Crystal  Space group  Case  Theory  Remark  Result
cubic Lu2O3(110)/trigonal HfS2(0001) heterointerface  -  -  ML-r2SCAN+rVV10 with HSE06 band edges  -  valence band offset Ev(Lu2O3) − Ev(HfS2) 0.36 eV
GaSb/Ga0.25Al0.75Sb interface, strained to InP (001)  -  -  ML-HSE06 + spin-orbit coupling  this method failed a lab check  conduction band offset Ec(Al0.75Ga0.25Sb) − Ec(GaSb) -0.06 eV
P212121 KAs(001) on P63/mmc WSe2(0001)  -  -  ML-r2SCAN+rVV10 with HSE06 band edges  -  valence band offset Ev(KAs) − Ev(WSe2) 1.07 eV
Cs5P3PbO3F18  No. 2  -  ML-r2SCAN+rVV10  -  shear modulus G 7.1 GPa
Ba3PtZrS6  No. 15  Ba vacancy (V_Ba) diffusion, ion charge: 2, path: the easiest  ML-HSE06 on a learned potential's paths  -  diffusion barrier 1.16 eV
amorphous Mg–Ta–Si–O (23.6 at.% Mg, 11.4 at.% Ta, 4.3 at.% Si and 60.7 at.% O)  -  -  ML-r²SCAN  a learned potential made the glass  estimated electronic band gap taking tail states into account 3.99 eV
LaY0.75Al0.25O3/PbTiO3 interface, strained to SrTiO3 (001)  -  -  an ML model of a dielectric-dependent hybrid + spin-orbit coupling  this method failed a lab check  valence band offset Ev(LaAl0.25Y0.75O3) − Ev(PbTiO3) -1.08 eV
Nb3Pt on amorphous ZrO2 with 4.5 O/nm² between them  -  -  ML-r²SCAN  a learned potential made the glass  unrelaxed work of separation 3.60 J/m^2